# Learned estimates of DFT results for possibly hypothetical materials (not calculations)

CsNaO₆P₂ (space group P2₁/c) | ML-r2SCAN meta-GGA | optical dielectric constant calculated with r2SCAN: 2.29
F₇SnTa (space group P2₁/m) | ML-r2SCAN meta-GGA | clamped-ion dielectric permittivity ε(∞): 2.88
TbCu(C2O4)(SeO4)·H2O (space group C2/m) | ML-HSE06 hybrid DFT | clamped-ion dielectric permittivity ε(∞): 2.86
Ag₂AlAs₄Cs₄In (space group P-3m1) | ML-r2SCAN meta-GGA | optical dielectric constant calculated with r2SCAN: 6.91
TlNbO4 (space group C2/c) | ML-HSE06 hybrid DFT | clamped-ion dielectric permittivity ε(∞): 5.22
Li3Hg2Zn7In3S15 (space group Cm) | ML-r2SCAN meta-GGA | clamped-ion dielectric permittivity ε(∞): 5.59
Cl₅W (space group C2/c) | ML-HSE06 hybrid DFT | clamped-ion dielectric permittivity ε(∞): 4.23
Ba₄Fe₄Mo₃O₁₆ (space group P1) | ML-HSE06 hybrid DFT | clamped-ion dielectric permittivity ε(∞): 5.79
Al₂CaMn₅Na₄O₁₆ (space group P3m1) | ML-r2SCAN and HSE06 | clamped-ion dielectric permittivity ε(∞): 4.60
Mg₂STe (space group I-42d) | ML-r2SCAN meta-GGA | optical dielectric constant calculated with r2SCAN: 4.51
Ca₃MgO₄ (space group P4/mmm) | ML-r2SCAN meta-GGA | optical dielectric constant calculated with r2SCAN: 3.51
BaNaSe₇SiTmZr (space group P1) | ML-r2SCAN meta-GGA | optical dielectric constant calculated with r2SCAN: 6.28
CsCuS₄Sc₂ (space group Cmc2₁) | ML-r2SCAN meta-GGA | optical dielectric constant calculated with r2SCAN: 6.74
LaIn3S6 (space group C2) | ML-r2SCAN and r2SCAN+rVV10 | clamped-ion dielectric permittivity ε(∞): 6.76
InNbSe₂Te₂ (space group C2) | ML-r2SCAN meta-GGA | optical dielectric constant calculated with r2SCAN: 10.5
BeSiSbP (space group Cc) | ML-r2SCAN meta-GGA | optical dielectric constant calculated with r2SCAN: 10.9
Be₅Ge₃N₉V (space group P2₁/c) | ML-r2SCAN meta-GGA | clamped-ion dielectric permittivity ε(∞): 5.56
BaLa₂O₄ (space group R-3m) | ML-HSE06 hybrid DFT | clamped-ion dielectric permittivity ε(∞): 3.97
B₆Ca₆CrO₁₈Sc (space group R-3) | ML-r2SCAN+U and HSE06 | clamped-ion dielectric permittivity ε(∞): 3.07
AgCdLaSe₃ (space group C222₁) | ML-r2SCAN meta-GGA | optical dielectric constant calculated with r2SCAN: 7.65
Bi₂BrNdO₄ (space group P4/mmm) | ML-r2SCAN meta-GGA | clamped-ion dielectric permittivity ε(∞): 5.44
BaSnSrTe₄ (space group Ama2) | ML-HSE06 hybrid DFT | clamped-ion dielectric permittivity ε(∞): 6.68
O₁₂RaSSb₂Ti₂ (space group P2₁/c) | ML-HSE06 hybrid DFT | clamped-ion dielectric permittivity ε(∞): 3.87
AgO₂Rh (space group R-3m) | ML-r2SCAN meta-GGA | clamped-ion dielectric permittivity ε(∞): 10.0